Surrogate-model predictions

Task: estimate the ML-predicted HSE06 result for the (Cu_{i}–W_{Hf}) defect complex in monoclinic HfO2 in P2_1/c, #14.
Answer: binding energy (positive if they attract) (W_Hf(-1) + Cu_i(+1) → W_Hf–Cu_i(0)) 0.87 eV

Task: estimate the ML-estimated HSE06 result for C on Si's site next to Ti on Si's site in 4H-SiC in P63mc.
Answer: binding energy (positive if they attract) (C_Si(0) + Ti_Si(-1) → C_Si–Ti_Si(-1)) 0.26 eV